ML-r²SCAN+rVV10 with HSE06 band edges predicts that Pb(001) on BaWO4(001) (scheelite structure) has an electron barrier height of 2.06 eV. ML-r²SCAN+rVV10 predicts that Sb(0001) on Sr2TiO4(001) (K2NiF4 structure) (remark: this method failed a lab check) has a work of separation W<sub>sep</sub> of 0.36 J/m2. ML-r²SCAN predicts that a (01-15)-oriented rhombohedral Sc<sub>2</sub>Fe<sub>3</sub>Cu surface [R-3m] has a workfunction of 3.67 eV. ML-r²SCAN, quasi-harmonic to first order predicts that Na6Si7Ge20B12 [Pbca] has an average linear CTE at 300 K (r2SCAN) of 8.6 ppm/°C. ML-r²SCAN+rVV10 with HSE06 band edges gives P6<sub>3</sub>mc AlN(0001)B covered by P4/mbm Mo<sub>3</sub>B<sub>2</sub>(110), coincidence cell 2 (remark: this method failed a lab check) an electron barrier height of 2.14 eV. ML-r²SCAN+U gives monoclinic Ba<sub>2</sub>MnVO<sub>6</sub> [C2/c] a valence-band hole effective mass of 2.61 m0. ML-r²SCAN predicts that Mn3Ga [P63/mmc] (remark: without LO-TO splitting) has a highest phonon wavenumber at q = 0 (without LO–TO splitting) of 248 1/cm. ML-r²SCAN+rVV10 predicts that the point defect V<sub>S</sub><sup>0</sup> in monoclinic NbCd<sub>9</sub>In<sub>3</sub>S<sub>15</sub> [P2<sub>1</sub>/m] (S-rich conditions) has a formation energy of 2.40 eV. ML-r²SCAN+rVV10 gives a (001)-oriented orthorhombic Na<sub>2</sub>AuSb surface [Cmcm] an E<sub>surf</sub> of 0.51 J/m2. ML-r²SCAN predicts that a (010)-oriented orthorhombic SrLa<sub>3</sub>Ge<sub>2</sub>Si<sub>2</sub>Po<sub>6</sub>Te<sub>2</sub> surface [Fmmm] has an E<sub>surf</sub> of 0.26 J/m2. ML-HSE06 on a learned potential's paths gives O migration by the vacancy mechanism in Ba6ZrO8 [Fm-3m] (charge: -2, path: the easiest) an activation barrier for hopping of 1.10 eV. ML-r²SCAN gives rhodium in hexagonal close-packed cobalt at 550 K a Gibbs free energy of grain boundary segregation of -0.19 eV. ML-r²SCAN+rVV10 gives amorphous silicon aluminum lanthanum boron oxynitride (Al/(Si+Al+La+B) = 0.26, La/(Si+Al+La+B) = 0.17, B/(Si+Al+La+B) = 0.05, N/(N+O) = 0.45) (remark: a learned potential made the glass) a Young's modulus of 129 GPa. ML-r²SCAN gives the point defect V<sub>Nb</sub><sup>0</sup> in orthorhombic W<sub>16</sub>Nb<sub>15</sub>Ru [Immm] (Nb-rich conditions) a formation energy of 3.58 eV. ML-r²SCANh gives orthorhombic K<sub>2</sub>LiAlP<sub>2</sub> [Ibam] an estimated E<sub>g</sub> of 2.80 eV. ML-r²SCAN predicts that a (101)-oriented orthorhombic La<sub>2</sub>Hf<sub>15</sub>ScPb<sub>9</sub> surface [Pmmm] has a workfunction of 3.70 eV. ML-r²SCAN predicts that a dilute Ba solute in face-centered cubic rhodium has an enthalpy of solution from the pure element of 4.06 eV. ML-DD-RSH-CAM gives the point defect V<sub>O</sub> in orthorhombic AuTaO<sub>4</sub> [Pbcm] (remark: further charges may be stable) a (0/−1) charge transition level above the VBM of 2.95 eV. ML-r²SCAN+rVV10 gives Pnma SrGd2O4(001) on P63/mmc AgGaO2(10-10) (remark: this method failed a lab check) a work of separation W<sub>sep</sub> of 1.11 J/m2. ML-r²SCAN predicts that a (010)-oriented triclinic Mn<sub>7</sub>O<sub>13</sub> surface [P-1] has an E<sub>surf</sub> of 1.01 J/m2. ML-r²SCAN gives the (001) facet of monoclinic K<sub>3</sub>(HSeO<sub>4</sub>)(SeO<sub>4</sub>) [P2<sub>1</sub>/m] (from the bulk band edges) an E<sub>vac</sub> − E<sub>VBM</sub> of 6.51 eV. ML-r²SCAN predicts that YNi<sub>3</sub> deposited on AlSb(001) has an interface energy E<sub>int</sub> of 0.07 J/m2. ML-r²SCAN+rVV10 gives monoclinic Cs<sub>2</sub>SiS<sub>3</sub> [C2/m] a rigidity modulus of 7.2 GPa. an ML model of the study of adsorption in HSE06 (starting from r²SCAN's structures) predicts that the (110) surface plane of Ru2TcZn [Fm-3m] has a DFT-HSE06 adsorption energy of atomic hydrogen of -0.82 eV.